# Output of a DFT surrogate for real and hypothetical materials (not first-principles results)

formula; theory; remark; result
a-Si0.49Y0.36La0.15O1.472N0.182; ML-hybrid DFT (HSE06); a learned potential made the glass; predicted band gap including tail states 4.9 eV
a-As54Sb24Se22 (at.%); ML-r²SCAN+D3; a learned potential made the glass; predicted band gap Eg excluding band-tail states 1.2 eV
amorphous Sb51Al49 oxynitride with 12% N; ML-DFT (r2SCAN); a learned potential made the glass; predicted band gap including tail states 2.5 eV
amorphous Ga47Bi12Se41; ML-hybrid DFT (HSE06); a learned potential made the glass; predicted band gap Eg excluding band-tail states 2.0 eV
a-Ge0.58Sc0.32Sr0.1O1.244N0.331; ML-DFT (r2SCAN); a learned potential made the glass; predicted band gap including tail states 3.1 eV
amorphous Ge26Sb6S63Se5; ML-r²SCAN+D3; a learned potential made the glass; predicted band gap Eg excluding band-tail states 2.3 eV
a-Ga5As31Te31Se33 (at.%); ML-r²SCAN+D3; a learned potential made the glass; predicted band gap Eg excluding band-tail states 1.2 eV
a-(MgO)0.597(SiO2)0.298(Al2O3)0.105; ML-DFT (r2SCAN); a learned potential made the glass; predicted band gap including tail states 4.0 eV